Estimates, from a fitted model

# ML-estimated band gap [eV]; ML-estimated bulk modulus B [gigapascals]; ML-estimated room-temperature thermal conductivity [W/(m K)]; ML-estimated formation enthalpy [eV/atom]; ML-estimated atomic volume [Å^3]
ReNa$_{2}$H$_{9}$ 5.43 21 2.44 -0.18 9.89
In3AgO6 1.86 160 4.87 -1.42 12.63
NaSiPS4 (Pnnm) 3.19 19 1.33 -0.79 23.2
Ca$_{3}$La$_{2.88}$Sm$_{0.12}$B$_{5}$O$_{15}$ (P6$_{3}$mc, no. 186) 6.61 120 3.13 -3.35 11.87
Y$_{6}$SeO$_{12}$ 3.99 160 3.70 -3.37 13.22
Sr$_{1.8}$Ba$_{1.2}$ScCrO$_{6}$ 2.81 120 1.87 -3.17 14.27
Mg$_{0.62}$Fe$_{0.38}$O 2.88 160 7.8 -2.47 9.74
Mg$_{2}$SmSbO$_{6}$ 4.47 150 3.74 -2.85 11.80
Cd2SnS4 2.17 49 1.44 -0.66 23.5
Zn$_{0.71}$Hg$_{0.29}$Te 1.19 47 1.56 -0.45 29.4
CuV$_{4}$Ca$_{3}$O$_{14}$ 2.27 77 2.43 -2.66 13.28
K$_{6}$Ta$_{3.14}$Nb$_{0.86}$S$_{22}$ 1.95 19 1.02 -0.99 25.3
ZnSiSb$_{2}$ 1.18 59 12.8 -0.06 27.0
La3B0.5Nd0.5O3N2 2.44 120 1.67 -2.82 16.05
Ba$_{0.888}$Cu$_{0.112}$O (P6$_{3}$mc, no. 186) 2.46 73 1.12 -2.66 19.93
Cd$_{3}$Tl$_{2}$Se$_{4}$ 1.70 30 0.65 -0.56 27.3
FeGa$_{2.6}$Al$_{0.4}$ (P4$_{2}$/mnm, no. 136) 0.39 100 3.61 -0.23 15.81
Ru0.95Pd0.05S1.96 (Pa-3) 1.28 190 16.8 -0.68 14.70
Hg3Bi2(SeCl4)2 3.09 24 0.377 -0.80 27.3
RuSi0.3Ge0.7 0.20 190 5.3 -0.45 13.79
Al$_{2}$ErKAs$_{4}$O$_{15}$ 5.02 70 2.82 -2.30 13.61
Fe$_{3}$Cs$_{2}$H$_{5}$O$_{8}$ 2.63 35 2.38 -1.48 13.51
In$_{3}$As$_{2.14}$P$_{0.86}$ (F$\bar{4}$3m, no. 216) 0.61 61 14.0 -0.32 27.1
Ba2NdNb0.94Ta0.06O6 3.87 130 1.75 -3.34 15.69